Estimates, from a fitted model

Each compound, then its ML-estimated coefficient of thermal conductivity [W/(m K)]
AgScSe2 1.08
Ag0.77Ge0.23 42.6
CoH₆C₂Cr₂O₆ 2.53
Cu0.88Ag0.1In0.9Ga0.1Te2 (I-42d) 2.36
Gd₂.₈₈Pb₀.₁₂Fe₅O₁₂ 4.04
Ca0.3Cd0.7O 4.29
PZn 3.11
AsKNi₂ 22.0
promethium sesquisulfide 2.05
CaCo₁.₈₂Ni₀.₁₈P₂ 19.9
RbAlTe2 (I4/mcm) 1.07
Cr₂MnTe₄ 1.63
Gd₃O₁₂Sc₅ 3.64
Gd₀.₁Y₀.₉Si₁.₆₇ 12.4
Bi₇HO₁₀Se 0.81
rubidium silver bismuth chloride 0.433
BiLiSe₂ 0.81
Ag₁₁Fe₂Nb₃S₁₆ 0.71
HgNa₂Nd₂O₁₇W₄ 1.59
In₂MgTe₄ (I4̄) 1.35
Ge₀.₉₁Sn₀.₀₉Bi₂Te₄ 0.73
HLuO₆Ti₂ 2.46
Er₆NiTe₂ (P6̄2m) 2.85
Bi₃Rh 6.2
CdPRb (P4/nmm) 2.54
Zr0.1Ti0.9CoSb 14.8
Ba3InSb3 0.77
ordered Zr₀.₅Hf₀.₅S₂ 5.8
Te3SnBi 0.62
Br₄H₈N₂Pt (P4/mmm) 1.44
Ba₃Ga₈PbS₂₂Si₃ 0.72
Pt₅Sb₂ 4.90